Estimates for ideal, clean interfaces

Compound & Method & Work of interfacial separation [J/m^2] \\
\hline
P4mm BaTiO3(100) with an I4/mcm SrS2(100) overlayer & ML-predicted r2SCAN+rVV10 & 1.1 \\